Machine-learning estimates for known or invented materials

ML-r2SCAN gives Mg2Ta2O5 (space group C2/m) a valence-band Fröhlich constant of 1.59.